Estimates from a network trained on simulations for known or invented materials.

## Co–Ni–Si–B amorphous alloy (43 at.% Co, 29 at.% Ni, 7 at.% Si and 21 at.% B)
ML-r²SCAN results
remark: a learned potential made the glass
formation energy relative to the pure elements: -0.1 eV atom⁻¹

## Fe–Ni–B amorphous alloy (78 at.% Fe, 10 at.% Ni and 12 at.% B)
ML-r²SCAN results
remark: a learned potential made the glass
formation energy relative to the pure elements: 0.1 eV atom⁻¹

## amorphous Si76Nb10H9O5 at 2.462 g/cm³
ML-r2SCAN+rVV10 results
remark: a learned potential made the glass
formation energy relative to the pure elements: 0.0 eV atom⁻¹

## Fe–Co–B amorphous alloy (83 at.% Fe, 6 at.% Co and 11 at.% B)
ML-r²SCAN results
remark: a learned potential made the glass
formation energy relative to the pure elements: 0.1 eV atom⁻¹

## a-Si–Sb–Te (12 at.% Si, 48 at.% Sb and 40 at.% Te)
ML-r2SCAN+rVV10 results
remark: a learned potential made the glass
formation energy relative to the pure elements: 0.1 eV atom⁻¹

## Co–Ni–Zr amorphous alloy (68 at.% Co, 22 at.% Ni and 10 at.% Zr)
ML-r²SCAN results
remark: a learned potential made the glass
formation energy relative to the pure elements: 0.0 eV atom⁻¹

## amorphous SiNH (atomic ratio Si:N:H = 53:11:36, 1.798 g/cm3)
ML-r2SCAN+rVV10 results
remark: a learned potential made the glass
formation energy relative to the pure elements: 0.0 eV atom⁻¹

## amorphous Al43B38Si19 oxide
ML-r2SCAN+rVV10 results
remark: a learned potential made the glass
formation energy relative to the pure elements: -2.9 eV atom⁻¹

## amorphous Fe60Co26O14
ML-r²SCAN results
remark: a learned potential made the glass
formation energy relative to the pure elements: -0.2 eV atom⁻¹

## amorphous Nb52Te27Ta21 oxide
ML-r2SCAN+rVV10 results
remark: a learned potential made the glass
formation energy relative to the pure elements: -2.5 eV atom⁻¹

## a-Ta0.68Ba0.28Ti0.04Ox
ML-r2SCAN+rVV10 results
remark: a learned potential made the glass
formation energy relative to the pure elements: -3.2 eV atom⁻¹

## a-Ti-Sc-Te-O-N (cation ratio Ti:Sc:Te = 51:26:23, N/(N+O) = 0.49)
ML-r2SCAN+rVV10 results
remark: a learned potential made the glass
formation energy relative to the pure elements: -2.1 eV atom⁻¹